Surrogate-model predictions.

ML-r²SCAN predicts that Al₆IrPtY₂ [C2/m] has a Debye temperature from the mean phonon frequency of 396 K.

ML-r²SCAN gives Nb₃Rh₂Si [P3̄1m] a Debye temperature from the mean phonon frequency of 361 K.

ML-r²SCAN gives Ga₃PTe₃ [Ia3̄] a Debye temperature from the mean phonon frequency of 299 K.

ML-r²SCAN gives K₂O₂Pb [C2/c] a Debye temperature from the mean phonon frequency of 376 K.

ML-r²SCAN gives MnN₃Na₂ [P1̄] a Debye temperature from the mean phonon frequency of 698 K.

ML-r2SCAN+U gives CrGd₃O₆ [I4̄c2] a Debye temperature from the mean phonon frequency of 611 K.

ML-r2SCAN+U gives BaLa₂NiO₅ [Immm] a Debye temperature from the mean phonon frequency of 479 K.

ML-r2SCAN+U predicts that Fe₂MoO₆ [Pbcn] has a Debye temperature from the mean phonon frequency of 716 K.

ML-r2SCAN+rVV10 gives Mg2Zr2BeHgSe8 [P1] a Debye temperature from the mean phonon frequency of 332 K.

ML-r²SCAN gives O₂₄P₆ScTa₃ [R3] a Debye temperature from the mean phonon frequency of 969 K.

ML-r²SCAN gives V2NiGe [Imm2] a Debye temperature from the mean phonon frequency of 401 K.

ML-r2SCAN+rVV10 gives MgCdS2 [I-42d] a Debye temperature from the mean phonon frequency of 410 K.

ML-r2SCAN+rVV10 predicts that CuGaHg₂Se₄ [I4̄2m] has a Debye temperature from the mean phonon frequency of 244 K.

ML-r²SCAN gives Ca₄N₈Sn₃Zr [R3̄m] a Debye temperature from the mean phonon frequency of 630 K.

ML-r²SCAN gives O₆ThZr₂ [C2/m] a Debye temperature from the mean phonon frequency of 651 K.

ML-r²SCAN predicts that BaNi₂S₃ThV [P1] has a Debye temperature from the mean phonon frequency of 352 K.

ML-r²SCAN predicts that Ba₅Bi₆O₁₈ [P3₁] has a Debye temperature from the mean phonon frequency of 477 K.

ML-r2SCAN+rVV10 predicts that Sb2As4Se6S3 [Cc] has a Debye temperature from the mean phonon frequency of 287 K.

ML-r²SCAN predicts that K₂O₄PbRb₂ [P4₂/mmc] has a Debye temperature from the mean phonon frequency of 371 K.

ML-r²SCAN predicts that K2Cd3(SeO3)4 [C2/c] has a Debye temperature from the mean phonon frequency of 589 K.

ML-r²SCAN predicts that MnBCoSi [F-43m] has a Debye temperature from the mean phonon frequency of 676 K.

ML-r2SCAN+U+rVV10 predicts that CrO₂ [P3̄m1] has a Debye temperature from the mean phonon frequency of 795 K.

ML-r2SCAN+U predicts that perovskite CrNdO₃ has a Debye temperature from the mean phonon frequency of 681 K.

ML-r2SCAN+U gives CaNp₂O₈Sr [C2/m] a Debye temperature from the mean phonon frequency of 603 K.